Estimated by a model fitted to DFT

formula & space group & case & method & remark & result \\
\hline
ordered Si$_{0.5}$Ge$_{0.5}$ & F$\bar{4}$3m & vanadium hopping between interstitial positions, ordered zinc-blende, 2+ charge state & estimated r²SCAN & - & migration barrier 1.48 eV \\
β-SiC & - & O-on-C substitution paired with a Sb-on-Si substitution (O$_\text{C}$–Sb$_\text{Si}$) & surrogate HSE06 & shallow levels aren't counted & (3+/2+) CTL above the VBM 0.37 eV \\
Y$_3$Al$_5$O$_{12}$ & Ia$\bar{3}$d & Te hopping between interstitial positions, garnet, neutral charge state & ML-estimated r²SCAN & - & migration barrier 0.73 eV \\
ordered Hf$_{0.5}$Zr$_{0.5}$O$_2$ & Pc & Li-on-Zr substitution paired with an O-site vacancy (Li$_\text{Zr}$–V$_\text{O}$), an ordered alloy & surrogate HSE06 & - & binding energy E$_b$ (Li$_\text{Zr}$′′′ + V$_\text{O}$′′ → (Li$_\text{Zr}$–V$_\text{O}$)′′′′′, positive if bound) -0.55 eV \\
quartz (SiO$_2$) & P3$_2$21 & P-on-Si substitution paired with interstitial Cr (P$_\text{Si}$–Cr$_\text{i}$) & ML-estimated HSE06 & - & binding energy E$_b$ (P$_\text{Si}^{×}$ + Cr$_\text{i}^{×}$ → (P$_\text{Si}$–Cr$_\text{i}$)$^{×}$, positive if bound) 1.94 eV \\
2H-MoS2 & P63/mmc & Hf on Mo's site next to K on Mo's site & ML-HSE06 & - & binding energy E$_b$ (Hf$_\text{Mo}^{×}$ + K$_\text{Mo}^{•}$ → (Hf$_\text{Mo}$–K$_\text{Mo}$)$^{•}$, positive if bound) 1.16 eV \\
LaAlO$_3$ & R$\bar{3}$c & S hopping between interstitial positions, rhombohedral, neutral charge state & surrogate HSE06 & - & migration barrier 1.3 eV \\
BN & F-43m & Ag on B's site next to Al on B's site & ML-HSE06 & - & binding energy E$_b$ (Ag$_\text{B}^{•}$ + Al$_\text{B}^{×}$ → (Ag$_\text{B}$–Al$_\text{B}$)$^{•}$, positive if bound) 0.17 eV \\
monoclinic HfO$_2$ & - & N-on-O substitution paired with interstitial N (N$_\text{O}$–N$_\text{i}$) & ML-predicted HSE06 & shallow levels aren't counted & (2−/4−) CTL above the VBM 4 eV \\
zinc-blende GaAs & F-43m & Cu on Ga's site next to Re on Ga's site & ML-predicted HSE06 & shallow levels aren't counted & acceptor ionization energy (0/−) 0.72 eV \\
GaN & - & W-on-Ga substitution paired with interstitial K (W$_\text{Ga}$–K$_\text{i}$) & ML-predicted HSE06 & - & binding energy E$_b$ (W$_\text{Ga}^{×}$ + K$_\text{i}^{•}$ → (W$_\text{Ga}$–K$_\text{i}$)$^{•}$, positive if bound) 0.32 eV \\
ZnGaInO$_{4}$ & #10 & complex formed by B incorporated on the Zn sublattice and a Ga vacancy, an ordered alloy & ML-HSE06 & shallow levels aren't counted & (2+/+) CTL above the VBM 0.04 eV \\
rutile SnO2 & P42/mnm & Lu on Sn's site next to Y on Sn's site & surrogate HSE06 & shallow levels aren't counted & (−/2−) CTL above the VBM 1.5 eV \\
Si & - & Ga on a lattice site paired with I on a lattice site (Ga$_\text{Si}$–I$_\text{Si}$) & ML-predicted HSE06 & - & binding energy E$_b$ (neutral defects, positive if bound) 2.1 eV \\
monoclinic ZrO$_2$ & - & K-on-Zr substitution paired with a La-on-Zr substitution (K$_\text{Zr}$–La$_\text{Zr}$) & ML-predicted HSE06 & - & binding energy E$_b$ (Fermi level at the conduction band minimum, positive if bound) -0.25 eV \\
Ge & - & As on a lattice site paired with interstitial Li (As$_\text{Ge}$–Li$_\text{i}$) & ML-estimated HSE06 & - & binding energy E$_b$ (Fermi level at the conduction band minimum, positive if bound) 0.05 eV \\